These calculated values have been blurred a little, so none is exact

{"compound": "4H-carborundum", "system": "S_C-Nᵢ", "method": "approximate HSE06", "remark": "N_i can rearrange into a lower defect", "binding energy (positive if they attract) (Fermi level at the conduction band's bottom) [eV]": 0.75}
{"compound": "wurtzite GaN", "space_group": "P63mc", "system": "Cd on Ga's site next to interstitial F", "method": "approximate HSE06", "remark": "Cd_Ga–F_i can rearrange into a lower defect; F_i can rearrange into a lower defect", "binding energy (positive if they attract) (Fermi level at the conduction band's bottom) [eV]": -0.6}
{"compound": "α-aluminium oxide", "space_group": "No. 167", "system": "La_Al-V_O", "method": "approximate HSE06", "remark": "a lower state of La_Al–v_O(+3) may be missing", "binding energy (positive if they attract) (La_Al(+1) + v_O(+2) → La_Al–v_O(+3)) [eV]": 1.99}
{"compound": "Y2O3", "space_group": "Ia-3", "system": "Pt migration by the interstitial mechanism, bixbyite, charge 0", "method": "approximate r2SCAN", "migration barrier (in all three dimensions) [eV]": 1.29}
{"compound": "monoclinic hafnium dioxide", "system": "interstitial W (Wᵢ) diffusion, charge state +2", "method": "approximate HSE06", "remark": "The program warned of excitonic_instability at the lowest form or on the highest hop, so an electronic state may not be the lowest; At the highest saddle the closed shell isn't the lowest electronic state; If the spin changes on the way, to 2 unpaired electrons, the barrier in r2SCAN could be as low as 2.65 eV; If the spin changes on the way, to 2 unpaired electrons, the barrier in HSE06 could be as low as 2.78 eV", "migration barrier (along [1 0 1]) [eV]": 3.35}
{"compound": "magnesium monoxide", "system": "B_Mg-Li_Mg", "method": "approximate HSE06", "remark": "some electrons of B_Mg(-2) may be the host's own", "binding energy (positive if they attract) (Fermi level at the conduction band's bottom) [eV]": 0.03}
{"compound": "β-trisilicon tetranitride", "system": "C_Si-V_N", "method": "approximate HSE06", "remark": "C_Si–v_N can rearrange into a lower defect", "transition level below conduction band (-1/-2) [eV]": 2.32}
{"compound": "hafnium zirconate", "space_group": "No. 7", "system": "La_Zr-W_Hf, atomically ordered alloy", "method": "approximate HSE06", "remark": "some electrons of La_Zr–W_Hf(-4) may be the host's own; some electrons of W_Hf(-3) may be the host's own", "binding energy (positive if they attract) (La_Zr(-1) + W_Hf(-3) → La_Zr–W_Hf(-4)) [eV]": 0.41}